All values below are estimates from a machine-learned model of what the named method would give, not calculations or measurements. Some random noise has been added.

Evaluating the pair stabilization energy (energy saved by combining two neutral defects into a neutral complex) for W occupying one In site as a nearest neighbour of Au occupying one In site in InGaAs2 (P-4m2) with surrogate HSE06 gives about 0.4 eV.
Result for a substitutional C atom at an interface site in the Hf5Ge3/SiGe(001) stack (remark: an idealized interface), surrogate r2SCAN level, segregation energy (energy change on moving the dopant from inside the semiconductor to its most stable interface site): -2.2 eV.
According to surrogate HSE06, the defect-pair binding energy (all species neutral, positive for attraction) for S at a site normally held by O and interstitial C side by side in quartz-type GeO2 equals -0.3 eV.
For the pair stabilization energy (energy saved by combining two neutral defects into a neutral complex) of the 1NN complex of an interstitial vanadium atom with the Pt_Ga substitutional defect in InGaAs2, surrogate HSE06 yields 1.3 eV.
In surrogate HSE06, the binding energy associated with a single O interstitial next to the Hf_i defect in zinc-blende GaP (remark: all defects neutral) is about 1.71 eV.
Density functional theory with surrogate HSE06 puts the pair stabilization energy (energy saved by combining two neutral defects into a neutral complex) for La occupying one Ge site and a single Ni atom replacing Si side by side in SiGe, ordered as zinc blende (the real alloy is random) at 2.07 eV.
If you need the complex binding energy (sum of the two neutral formation energies minus that of the neutral pair) for the nearest-neighbour pair of substitutional Cl on the N site and substitutional S on the N site in BN (F-43m), surrogate HSE06 gives 1.04 eV.
Applied to interstitial Ni sitting between the RhSi film and the Si(001) surface (remark: an idealized interface), surrogate r2SCAN gives the energy of segregation (dopant at the optimal interface site minus dopant in the semiconductor) as -2.25 eV.
Within the surrogate HSE06 approximation, the neutral-pair binding energy (positive when the pair is more stable than its separate neutral parts) for F at a site normally held by C with the Ca-on-C substitution as its nearest neighbour in C (Fd-3m) takes the value 7.6 eV.
